Task: estimate the ML-DFT (r2SCAN) result for the (10-10) La3Ni5 surface in P6_3/mmc, No. 194.
Answer: work function 2.6 eV

Q: What does ML-hybrid DFT (HSE06) give for C12H20Cl8Bi2Ni3O2 in P-1, No. 2?
A: The predicted E_gap is 3.9 eV.

Q: What does ML-DFT (r2SCAN) give for Y2Te12As4O33 in R3, No. 146 (at T = 300 K)?
A: The lattice thermal conductivity without isotope scattering is 1.4 W m⁻¹ K⁻¹.

Task: estimate the ML model of a learned potential result for a-As13Se20Si8Te59.
Answer: density 5.0 g cm⁻³

Task: estimate the ML-r²SCAN+U result for Mg7Nb7V2W8O49 in P1, No. 1 (remark: without LO-TO splitting).
Answer: highest-frequency Γ mode without LO–TO splitting 911 cm⁻¹

Q: What does ML-DFT (r2SCAN) give for the interface between V2Ga5 and CdSe(10-10)?
A: The interfacial energy γ is 1.0 J m-2.

Task: estimate the ML-DFT (r2SCAN) result for Zr5ScCuS11 in F-43m, No. 216.
Answer: predicted E_gap 0.1 eV

Q: What does ML-r²SCAN+U give for Ba5BiNi2O10 in I4/mmm, No. 139?
A: The shear modulus μ is 48 GPa.

Task: estimate the ML-DFT (r2SCAN) result for SrMg6Au4 in P-6m2, No. 187.
Answer: ΔHf -0.6 eV/atom

Q: What does ML-DFT (r2SCAN) give for the (20-1) GeCu2Se4 surface in C2/m, No. 12?
A: The work function is 5.4 eV.

Task: estimate the ML-r²SCAN on a learned potential's paths result for Si vacancy migration in HfSi2 in Fddd, No. 70 (path: the easiest).
Answer: diffusion barrier 0.3 eV

Q: What does ML-r²SCAN+rVV10 with HSE06 band edges give for interstitial F in Se2O3F2 in P-1 (in the growth that favours it most) (remark: further charges may be stable)?
A: The formation energy with the Fermi level at midgap is 0.9 eV.

Q: What does ML-HSE06 on a learned potential's paths give for I vacancy migration in CuAl31As31I in R3m, No. 160 (ion charge: -1, path: the easiest)?
A: The diffusion barrier is 2.5 eV.

Q: What does ML-r²SCAN+rVV10 give for CdBeTe2 in Pmc2_1, No. 26 (at T = 300 K)?
A: The lattice thermal conductivity without isotope scattering is 7 W m⁻¹ K⁻¹.

Task: estimate the ML-r²SCAN+rVV10 result for amorphous Al28Nb12Te60 (remark: a learned potential made the glass).
Answer: density 4.9 g cm⁻³

Task: estimate the ML-DFT (r2SCAN) result for the (11-1) AgBi3S5 surface in C2/m, No. 12.
Answer: ionization potential (IP) 5.0 eV

Q: What does ML-DFT (r2SCAN) give for the interface between crystalline TaTiN2 and amorphous Al2O3 (remark: a learned potential made the glass; this method failed a lab check)?
A: The effective gate work function φm,eff is 5.0 eV.

Q: What does ML-DFT (r2SCAN) give for MnCoAs2 in Pmc21?
A: The predicted E_gap is 0.0 eV.

Q: What does ML-r²SCAN+rVV10 give for Cu(100)/single-layer WSSe (Se side down)?
A: The unrelaxed work of separation W_sep is 0.8 J m-2.

Task: estimate the ML-r²SCAN on a learned potential's paths result for Sc migration by the vacancy mechanism in Sc3Ge2 in P63/mmc (path: the easiest).
Answer: diffusion barrier 1.0 eV

Q: What does ML-hybrid DFT (HSE06) give for ScSbSe3 in R3m, No. 160?
A: The electronic dielectric constant is 12.

Q: What does ML-hybrid DFT (HSE06) give for MgAl2SiN4 in Pmn2_1, No. 31?
A: The electronic dielectric constant is 4.1.

Q: What does ML-HSE06 + SOC give for Si0.28125Ge0.71875/Si0.75Ge0.25 on Ge(001) (remark: this method failed a lab check)?
A: The valence band offset of the first layer with respect to the second layer is 0.2 eV.

Task: estimate the ML model of a dielectric-dependent hybrid + SOC result for β-Al0.25Ga1.75O3/β-Al1.25In0.25Ga0.5O3 on β-Al0.25In0.25Ga1.5O3(010) (remark: this method failed a lab check).
Answer: valence band offset of the first layer with respect to the second layer 0.2 eV

Q: What does ML-r²SCAN with hybrid band edges give for the GaN–amorphous Tb0.6Zr0.4O1.7 interface (remark: a learned potential made the glass; this method failed a lab check; 4f levels left out)?
A: The conduction band offset (CBO, the insulator minus the semiconductor) is 1.5 eV.

Task: estimate the ML model of the study of adsorption in HSE06 (starting from r²SCAN's structures) result for the (001) Ba3PdIn2 surface in Pnma, No. 62.
Answer: Ead of H using HSE06 -0.5 eV

Q: What does ML-HSE06 + SOC give for In0.25Al0.75As0.3125P0.6875/ZnSe on In0.25Al0.75As(001) (remark: this method failed a lab check)?
A: The valence band offset of the first layer with respect to the second layer is 0.3 eV.

Q: What does ML-DFT (r2SCAN) give for BaZnFeAgCl2F6 in P1, No. 1?
A: The electron effective mass m* is 43 mₑ.

Q: What does ML-r²SCAN with HSE06 band edges give for the interface between TiCu2Al and SiGe(110) (remark: this method failed a lab check)?
A: The Schottky barrier Φn is 0.5 eV.

Q: What does ML-r²SCAN with HSE06's shift give for a-Ba59S5Te36 (remark: a learned potential made the glass; this method failed a lab check)?
A: The predicted optical band gap Eg from the Tauc plot is 2.2 eV.

Q: What does ML-r²SCAN+rVV10 with HSE06 band edges give for Si(111) (Fd-3m) on a SrY2O4(001) (Pnma) substrate?
A: The valence band offset of the film with respect to the substrate is 3.3 eV.

Q: What does ML-DFT (r2SCAN) give for Cs8AuGa3In8 in P1, No. 1?
A: The incompressibility is 12 GPa.